Source of all values: a machine-learned model estimating the named method's output, not calculations or measurements. Some random noise has been added.

Estimated defect-pair binding energy (all species neutral, positive for attraction) for Al at a site normally held by Si and one F atom in an interstitial position side by side in Si (Fd-3m) (surrogate HSE06): about 1.67 eV.
The table lists the surrogate HSE06 total cluster binding energy for the vacancy-centred Ga2Sb2V cluster in silicon (remark: all defects neutral) as 6.3 eV.
With the surrogate r2SCAN functional, the relaxed film-substrate work of separation for the Au(111)/TaSi2(11-21) (C40 structure) boundary decorated with N at a coverage of 0.44 ML (remark: not checked against measurements) works out to 1.38 J/m².
The relaxed separation energy per unit area obtained with surrogate r2SCAN+rVV10 for Cr(110) on N-ended TaN(11-21) (ε-TaN structure) with 2.9 B atoms per square nanometre where the two meet (remark: this method has passed no lab check, and failed one on pairs that react) is 3.3 J/m².
For one Hf atom in an interstitial position located at the SiGe(001)/Ti (hcp) boundary (remark: an idealized interface), we find the surrogate r2SCAN segregation energy (final minus initial energy as the dopant leaves the semiconductor interior for the best interface site) to be -4.2 eV.
Going by surrogate r2SCAN, the segregation energy (final minus initial energy as the dopant leaves the semiconductor interior for the best interface site) for a single Ti interstitial at the buried interface of alpha-FeSi2-covered Ge(001) (remark: an idealized interface) should be about -3.0 eV.
Estimated binding energy (energy released when two neutral defects form a neutral pair) for the nearest-neighbour pair of F on a host lattice site and one Ru atom in an interstitial position in silicon (surrogate HSE06): 2.98 eV.
The predicted segregation energy (negative when the best interface site is more stable than a site inside the semiconductor) for an interface between Nb3Ga2 (relaxed from COD 1523839) and Si(110) containing interstitial Pd (remark: an idealized interface), using surrogate r2SCAN, is -2.0 eV.
For one C atom in place of a host As atom immediately neighbouring an interstitial Li atom in AlAs (remark: all defects neutral), surrogate HSE06 gives the binding energy as about 1.5 eV.
The surrogate r2SCAN segregation energy (negative when the best interface site is more stable than a site inside the semiconductor) for N at a site normally held by Si at the interface between Hf3Ge2 and Si(001) (remark: an idealized interface) is -2.4 eV.
The value we adopt for the surrogate r2SCAN+rVV10 work of separation after relaxation of the W(110)/N-ended TaN(11-21) (ε-TaN structure) junction incorporating B at a dose of 5.0e14 cm^-2 (remark: this method has passed no lab check, and failed one on pairs that react) is 4.0 J/m2.
With surrogate r2SCAN, the segregation energy (final minus initial energy as the dopant leaves the semiconductor interior for the best interface site) for the Li_i defect at the junction of HfOs and Si(110) (remark: an idealized interface) is about -0.6 eV.
If surrogate r2SCAN+rVV10 is used for Ru(0001) on rock salt-type MgO(110) with an amount of Cl equivalent to 0.15 ML between them (remark: this method failed a lab check: a work of adhesion's change between two substrates), the resulting relaxed interfacial work of separation is 0.4 J/m².
The neutral-pair binding energy (positive when the pair is more stable than its separate neutral parts) for the Pt-on-Ge substitution paired with a vacancy left by a missing Ge atom at nearest-neighbour distance in Ge (Fd-3m), according to surrogate HSE06, is 1.8 eV.
The vacancy-dopant cluster binding energy (amount by which the neutral cluster lies below all its isolated neutral parts) for the vacancy-dopant cluster AlZn2V in Ge (Fd-3m), according to surrogate HSE06, is about 2.6 eV.
